Surrogate-model predictions

Task: estimate the ML-predicted HSE06 result for Mg on Al's site next to Mo on Al's site in alpha-Al2O3.
Answer: binding energy for Mg_Al(-1) + Mo_Al(-2) → Mg_Al–Mo_Al(-3) -0.78 eV

Q: What does ML-HSE06 give for the nearest-neighbour pair of the Na interstitial and C occupying one Hf site in monoclinic HfO2 (space group P21/c) (remark: shallow levels aren't counted)?
A: The transition level above valence band (-3/-5) is 5.5 eV.

Q: What does ML-HSE06 give for the Si_C-Cu_i pair in diamond (remark: shallow levels aren't counted)?
A: The 0/-1 level, VBM-referenced is 4.2 eV.

Task: estimate the surrogate HSE06 result for interstitial F next to interstitial Si in 4H-SiC.
Answer: binding energy (attraction positive) for F_i(-1) + Si_i(0) → F_i–Si_i(-1) 0.89 eV

Q: What does estimated HSE06 give for a V_Ga vacancy next to an extra, interstitial Be atom in wurtzite GaN (space group P63mc) (remark: shallow levels aren't counted)?
A: The transition level above valence band (+2/+1) is 0.02 eV.

Task: estimate the ML-HSE06 result for a complex of Sc replacing a Hf atom and an O interstitial in HfZrO4 (space group Pc) (an ordered alloy) (remark: shallow levels aren't counted).
Answer: transition level above valence band (-1/-3) 2.46 eV

Q: What does surrogate HSE06 give for the first-neighbour pair formed by one Te atom in place of a host Ge atom and a vacancy left by a missing Ge atom in germanium?
A: The defect-pair binding energy for Te_Ge(+2) + v_Ge(-3) → Te_Ge–v_Ge(-1) is 2.42 eV.

Task: estimate the estimated HSE06 result for Re on Si's site next to interstitial C in β-Si3N4 (space group P63/m) (remark: shallow levels aren't counted).
Answer: +1/0 charge-state transition energy above the VBM 2.27 eV

Q: What does ML-HSE06 give for the Sn_Ge substitutional defect paired with Se on the Si sublattice at nearest-neighbour distance in zinc-blende SiGe (an ordered alloy)?
A: The pair binding energy (Se_Si(0) + Sn_Ge(0) → Se_Si–Sn_Ge(0)) is 0.26 eV.

Task: estimate the ML-predicted r2SCAN result for O in interstitial configuration [0] in MoS2 (bulk 2H).
Answer: migration energy 1.42 eV

Q: What does ML-predicted HSE06 give for C on Al's site next to interstitial N in wurtzite AlN?
A: The binding energy for E_F pinned at mid-gap is 3.46 eV.

Q: What does surrogate HSE06 give for interstitial F next to interstitial Si in diamond cubic Si?
A: The binding energy associated with F_i(-1) + Si_i(0) → F_i–Si_i(-1) is 1.66 eV.

Q: What does surrogate HSE06 give for the nearest-neighbour pair of the N_O substitutional defect and the Cd-on-Zr substitution in monoclinic ZrO2?
A: The complex binding energy for total charge +3 is 2.96 eV.